Output of a DFT surrogate for known or invented materials (not first-principles results):

Within ML-r2SCAN+rVV10, triclinic Ag1 O5 Sm1 U1 (space group P-1, no. 2) (remark: 4f levels left out) is found to have a predicted band gap of 1.52 eV.